Task: estimate the ML-DFT (r2SCAN) result for orthorhombic AgCdRbSe₂ [Cmme].
Answer: r2SCAN-calculated ε_inf 5.2

Q: What does ML-DFT (r2SCAN) give for C14H14N2O5 [P-1]?
A: The r2SCAN-calculated ε_inf is 3.0.

Task: estimate the ML-hybrid DFT (HSE06) result for monoclinic Ca₂Cl₆Hg [C2/m].
Answer: electronic dielectric constant 3.0

Q: What does ML-DFT (r2SCAN) give for Co2Si2O7 [P3]?
A: The electronic dielectric constant is 3.9.

Task: estimate the ML-hybrid DFT (HSE06) result for tetragonal Al₄Ba₄Se₁₂Ti [P4̄2₁c].
Answer: electronic dielectric constant 5.1

Task: estimate the ML-DFT (r2SCAN) result for monoclinic BiNa₅O₅ [C2/m].
Answer: electronic dielectric constant 3.4

Task: estimate the ML-hybrid DFT (HSE06) result for monoclinic Ge₂O₆W [C2/c].
Answer: electronic dielectric constant 3.8

Task: estimate the ML-DFT (r2SCAN) result for Cs5AgP2 [P63/mmc].
Answer: electronic dielectric constant 6.0

Q: What does ML-DFT (r2SCAN) give for trigonal HfO₇Sb₂Zr [P3m1]?
A: The electronic dielectric constant is 4.9.

Q: What does ML-hybrid DFT (HSE06) give for monoclinic strontium manganate(VI) [P2₁/c]?
A: The electronic dielectric constant is 3.8.

Q: What does ML-hybrid DFT (HSE06) give for Na5LiAl2F12 [R-3]?
A: The electronic dielectric constant is 1.9.

Task: estimate the ML-r2SCAN+U and HSE06 result for tetragonal Mn₂O₈P₂Zn [P4₂/nnm].
Answer: electronic dielectric constant 2.9

Task: estimate the ML-r2SCAN and r2SCAN+rVV10 result for orthorhombic As₂Ca₈S₅ [Pcca].
Answer: electronic dielectric constant 5.7

Q: What does ML-r2SCANh give for rhombohedral FeO₆ScSr₃ [R3̄c]?
A: The electronic dielectric constant is 4.0.

Task: estimate the ML-hybrid DFT (HSE06) result for monoclinic F₈InMg₂ [C2/m].
Answer: electronic dielectric constant 2.3

Q: What does ML-hybrid DFT (HSE06) give for monoclinic As₁₀Ba₃Mg₁₀Ra₂ [C2]?
A: The electronic dielectric constant is 8.